Output of a DFT surrogate for known or invented materials

compound & theory & remark & predicted Tauc optical gap [eV] \\
\hline
amorphous Sr65Si35 oxynitride with 42% N & ML-r2SCAN with HSE06's shift & a learned potential made the glass; this method failed a lab check & 3.3 \\
amorphous 49.7HfO$_{2}$–34.7SiO$_{2}$–15.6Y$_{2}$O$_{3}$ (mol%) & ML-r2SCAN with HSE06's shift & a learned potential made the glass; this method failed a lab check & 5.8 \\
amorphous Al$_{0.52}$Hf$_{0.37}$La$_{0.11}$O$_{1.332}$N$_{0.235}$ & ML-r2SCAN with HSE06's shift & a learned potential made the glass; this method failed a lab check & 4.6 \\
amorphous Ge19S45Te30Se6 & ML-r2SCAN with HSE06's shift & a learned potential made the glass; this method failed a lab check & 1.2 \\
amorphous Hf74Nb17Al9 oxide & ML-r2SCAN with HSE06's shift & a learned potential made the glass; this method failed a lab check & 4.4 \\
amorphous 82.5HfO$_{2}$–11.6ZrO$_{2}$–5.8Al$_{2}$O$_{3}$ (mol%) & ML-r2SCAN with HSE06's shift & a learned potential made the glass; this method failed a lab check & 5.4 \\
amorphous Co61Ge23B8Ti8 oxide & ML-r2SCAN with HSE06's shift & a learned potential made the glass; this method failed a lab check & 4.1 \\
amorphous Sb$_{27}$Se$_{36}$S$_{37}$ & ML-r2SCAN with HSE06's shift & a learned potential made the glass; this method failed a lab check & 1.4 \\
amorphous Si$_{13}$Se$_{71}$Te$_{16}$ & ML-r2SCAN with HSE06's shift & a learned potential made the glass; this method failed a lab check & 1.2 \\
amorphous Ge$_{27}$Ga$_{18}$Se$_{55}$ & ML-r2SCAN with HSE06's shift & a learned potential made the glass; this method failed a lab check & 1.2 \\
amorphous Si$_{36}$Zr$_{5}$Se$_{59}$ & ML-r2SCAN with HSE06's shift & a learned potential made the glass; this method failed a lab check & 2.1 \\
amorphous Ge18In11Zr6Te65 & ML-r2SCAN with HSE06's shift & a learned potential made the glass; this method failed a lab check & 0.7 \\
amorphous 38.9Ta$_{2}$O$_{5}$–36.1ZrO$_{2}$–25HfO$_{2}$ (mol%) & ML-r2SCAN with HSE06's shift & a learned potential made the glass; this method failed a lab check & 4.8 \\
amorphous N33Ta25Ba22Si20 oxide & ML-r2SCAN with HSE06's shift & a learned potential made the glass; this method failed a lab check & 4.5 \\
amorphous 68.4HfO$_{2}$–28.9B$_{2}$O$_{3}$–2.6Ta$_{2}$O$_{5}$ (mol%) & ML-r2SCAN with HSE06's shift & a learned potential made the glass; this method failed a lab check & 5.5 \\
amorphous 62.6Ta$_{2}$O$_{5}$–29.3ZrO$_{2}$–8.1SiO$_{2}$ (mol%) & ML-r2SCAN with HSE06's shift & a learned potential made the glass; this method failed a lab check & 4.7 \\